Machine-learning estimates, not calculations

{"formula": "W5Si3(101)/LuMg(110) interface", "xc": "ML-estimated r2SCAN+rVV10", "W_sep [J/m2]": 3.33}
{"formula": "Zr3GeO8(101)/Mg2Ge(110) interface", "xc": "ML-estimated r2SCAN+rVV10", "W_sep [J/m2]": 1.83}
{"formula": "K3As(0001)/Ga2AsP(100) [zincblende (110)] interface", "xc": "ML-estimated r2SCAN+rVV10", "W_sep [J/m2]": 0.47}
{"formula": "LaCu2(10-11)/Pt6Si5(001) interface", "xc": "ML-estimated r2SCAN+rVV10", "W_sep [J/m2]": 2.86}